PbIn<sub>2</sub>Se<sub>4</sub> in Pnma, No. 62 by ML-HSE06 hybrid DFT => electronic permittivity 10.3